compound & space group & theory & bare plasma frequency ω$_{pl}$ [eV] \\
\hline
Hf$_3$ZrC (hafnium zirconium carbide) & Cmcm & ML-r2SCAN & 3.03 \\
intermetallic Pd$_3$Cu & Cmmm & ML-r2SCAN & 6.42 \\
TiCo3Al2 & Cmmm & ML-r2SCAN & 3.49 \\
intermetallic Ca$_4$V$_3$CoCu$_8$ & I4/m & ML-r2SCAN & 1.98 \\
Hf$_5$Rh$_6$Te (hafnium rhodium telluride) & Immm & ML-r2SCAN & 2.99 \\
Pt$_8$Al$_2$Ge (platinum aluminum germanide) & C2/m & ML-r2SCAN & 3.84 \\
intermetallic LiSn$_3$ & Pm-3m & ML-r2SCAN+rVV10 & 8.45 \\
BiZr$_{12}$GdPr$_{12}$P$_6$ & Pmmm & ML-r2SCAN & 2.31 \\